Surrogate-model predictions

α-quartz SiO2, first-neighbour pair formed by one F atom in place of a host O atom and a single N interstitial | estimated HSE06 | reaction energy gain for F_O(+1) + N_i(0) → F_O–N_i(+1): 1.12 eV
wurtzite GaN (P63mc), tellurium replacing a nitrogen atom next to a beryllium atom at an interstitial site | ML-estimated HSE06 (remark: shallow levels aren't counted) | thermodynamic charge transition level (+3/+1) from the valence band: 2.82 eV
α-Al2O3 (R-3c), Li occupying one Al site next to the Li-on-Al substitution | ML-predicted HSE06 (remark: shallow levels aren't counted) | distance of the -1/-2 level below the conduction band: 6.33 eV
m-ZrO2, Ti at a site normally held by Zr paired with the Ba_Zr substitutional defect at nearest-neighbour distance | ML-estimated HSE06 (remark: shallow levels aren't counted) | ε(-2/-3) above the valence band maximum: 4.38 eV
rock-salt MgO, substitutional Hf on the Mg site and an interstitial C atom side by side | ML-predicted HSE06 | binding energy (positive if they attract) (Fermi level at mid-gap): 0.41 eV
4H-SiC, 1NN complex of the Ti_Si substitutional defect with Cl at a site normally held by C | ML-predicted HSE06 | binding energy of the neutral pair: 1.44 eV
In2O3, Ni on In moving with a neighbouring V_In [+4], bixbyite | surrogate r2SCAN | migration energy: 2.64 eV
2H-MoS2, nearest-neighbour configuration of a single B atom replacing Mo and a single Hf atom replacing Mo | surrogate HSE06 (remark: shallow levels aren't counted) | thermodynamic charge transition level (-1/-2) from the valence band: 0.59 eV